Within ML-HSE06, GaBr5O14 [P2_1/c, #14] is found to have a predicted band gap of 5.16 eV.

Within ML-r²SCAN+rVV10, CuHo2KSe4 [Cmcm, #63] (remark: without LO-TO splitting) is found to have a top optical phonon of 214 cm⁻¹.

Within ML-r²SCAN+rVV10, melt-quenched amorphous Si-Mg-O-N (cation ratio Si:Mg = 60:40, N/(N+O) = 0.62) (remark: a learned potential made the glass) is found to have a density of 2.91 g/cm³.

tetragonal Hf3Si2 (111) on tetragonal zinc germanium arsenide (100) was studied in ML-r²SCAN+rVV10 (remark: this method failed a lab check), where its work of separation equals 2.59 J/m².

Within ML-r²SCAN with HSE06 band edges, niobium incorporated on the tungsten sublattice in WY3N5 [P6_3mc, #186] (remark: further charges may be stable) is found to have a transition level above valence band (0/-1) of 0.27 eV.

Within ML-r²SCAN+rVV10 with HSE06 band edges, P-3m1 La2O3(01-11) on R-3m CuAlO2(01-12) is found to have a valence offset (film less substrate) of -1.32 eV.

Within ML-r²SCAN+rVV10 with HSE06 band edges, copper (111) on silica (001) (α-cristobalite structure) is found to have an electron barrier of 3.45 eV.

Gd3TeO9B [P6_3, #173] was studied in ML-r2SCAN, where its mean electron mass equals 1.15 electron masses.

Y3ScSe4 [Cmmm] was studied in ML-r2SCAN, where its plasma frequency equals 5.58 eV.

Within ML-r²SCAN+rVV10 with HSE06 band edges, orthorhombic divanadium carbide (110) on rhombohedral barium hexafluorostannate (10-10), fit 4 (remark: this method failed a lab check) is found to have an electron barrier of 0.64 eV.

Cu3TaMn2As4 [P-42m, #111] was studied in ML-HSEsol, where its electronic permittivity equals 11.5.

Pt on Ge's site in Ru2Ge3 [Pbcn] was studied in ML-r²SCAN with HSE06 band edges (remark: further charges may be stable), where its transition level above valence band (+1/0) equals 0.25 eV.

Within ML-DD-RSH-CAM with spin-orbit coupling, Cs6YSi3BiSe15 [R3m] is found to have a predicted band gap of 2.89 eV.

Within ML-HSE06, CePuSe4 [I41/amd] is found to have a predicted band gap of 0.28 eV.

Within ML-r2SCAN, PtTe2 on β-Ga2O3(100) is found to have an interface energy of 1.10 J/m².

BiSbF8 [P2_1/m, #11] was studied in ML-r2SCAN, where its mean electron mass equals 1.02 electron masses.